Machine-learning estimates, not calculations

[estimated r²SCAN+rVV10] cubic Cu3Au(100) on cubic PdCu3(100): work of separation = 4.3 J/m²